crystal & symmetry & case & functional & remark & result \\
\hline
tetragonal Hf$_4$InRhSc & P4/mmm & - & ML-r2SCAN & - & shear modulus 50 GPa \\
tetragonal BeZn$_{2}$SnP$_{2}$S$_{2}$ (114) & P-4m2 & - & ML-r2SCAN+rVV10 & - & ionization energy 5.65 eV \\
monoclinic Cd$_{2}$NiTe$_{3}$ (010) & Cc & from the bulk band edges & ML-r2SCAN+rVV10 & - & ionization energy 5.19 eV \\
monoclinic AgBeAlS$_{3}$ & Cc & - & ML-HSE06 & - & estimated band gap 3.71 eV \\
cubic Ir$_{20}$Zr$_{3}$B$_{6}$ & Fm-3m & - & ML-r2SCAN, quasi-harmonic to first order & - & mean linear thermal expansion at 300 K by r2SCAN 7.1 10⁻⁶/K \\
Ti (10-11) contact to ML α-In$_{2}$Se$_{3}$ (octahedral In down) & - & - & ML-r2SCAN+rVV10 & - & unrelaxed work of separation 6.54 J/m² \\
In$_{0.1875}$Ga$_{0.8125}$P/AlAs interface (substrate: AlP$_{0.8125}$Sb$_{0.1875}$(001)) & - & - & ML-HSE06 with spin–orbit coupling & this method failed a lab check & hole barrier from the first layer into the second 0.10 eV \\
C13H17NOS & P-1 & (1-12) surface, from the bulk band edges & ML-r2SCAN & - & ionization energy 5.28 eV \\